Estimated by a model fitted to DFT

formula, space group, system, theory, remark, result
zinc blende ZnSe, "F-43m, cubic", cobalt in an interstitial position paired with a lithium atom occupying a zinc lattice site, ML-predicted HSE06, shallow levels aren't counted, transition level ε(0/+1) measured from the VBM 0.84 eV
diamond-cubic Ge, Fd-3m, Zn on Ge's site next to interstitial O, estimated HSE06, shallow levels aren't counted, acceptor ionization energy (-1/0) 0.08 eV
rutile (TiO2), -, calcium atom occupying a titanium lattice site paired with an aluminum atom occupying a titanium lattice site, ML-predicted HSE06, -, "E_bind (neutral defects, isolated defects minus complex) 0.66 eV"
monoclinic HfO2, -, tantalum atom occupying a hafnium lattice site paired with a scandium atom occupying a hafnium lattice site, ML-HSE06, -, "E_bind (neutral defects, isolated defects minus complex) 4.29 eV"
4H-SiC, -, vanadium atom occupying a silicon lattice site paired with a gallium atom occupying a carbon lattice site, ML-predicted HSE06, shallow levels aren't counted, transition level ε(0/+1) measured from the VBM 0.66 eV
Ga1 In1 O4 Zn1, "P2/m, monoclinic", "antimony atom occupying a gallium lattice site paired with a lanthanum atom occupying a zinc lattice site, ordered mixed crystal", ML-HSE06, -, "E_bind ((La(Zn)–Sb(Ga))^••• formed from La(Zn)^• + Sb(Ga)^••, isolated defects minus complex) -0.56 eV"
zinc blende SiGe, -, "phosphorus atom occupying a silicon lattice site paired with an aluminum atom occupying a germanium lattice site, ordered mixed crystal", ML-predicted HSE06, -, "E_bind ((Al(Ge)–P(Si))^× formed from Al(Ge)′ + P(Si)^•, isolated defects minus complex) 0.68 eV"
alpha-Al2O3, -, scandium atom occupying an aluminum lattice site paired with a germanium atom occupying an aluminum lattice site, estimated HSE06, -, "E_bind ((Ge(Al)–Sc(Al))^• formed from Ge(Al)^• + Sc(Al)^×, isolated defects minus complex) 0.13 eV"
CuAu-I ordered InGaAs2, -, "lanthanum atom occupying a gallium lattice site paired with a fluorine atom occupying an arsenic lattice site, ordered mixed crystal", ML-estimated HSE06, -, "E_bind (neutral defects, isolated defects minus complex) 1.24 eV"
diamond cubic Si, Fd-3m, interstitial Cu next to interstitial H, ML-HSE06, -, "E_bind (neutral defects, isolated defects minus complex) 1.68 eV"
alpha-quartz SiO2, -, lithium in an interstitial position paired with a fluorine atom occupying an oxygen lattice site, estimated HSE06, shallow levels aren't counted, transition level ε(-2/0) measured from the VBM 7.66 eV
rutile SnO2, P42/mnm, Sb on Sn's site next to interstitial F, ML-HSE06, shallow levels aren't counted, transition level ε(0/+1) measured from the VBM 0.52 eV